# Properties predicted by machine learning for possibly hypothetical materials (not calculations)

ML-r²SCAN predicts that Ca₈AsRh₃Au₆(101̄4) [P3̄m1] has a work function of 2.99 eV.
ML-r²SCAN+rVV10 predicts that La₅Se₆(011̄2) [R3̄m] has a work function of 2.83 eV.